| Crystal | Space group | Method | ΔHf [eV per atom] |
|---|---|---|---|
| Cu2SnO5 | P1 | ML-r2SCAN+rVV10 | -1.0 |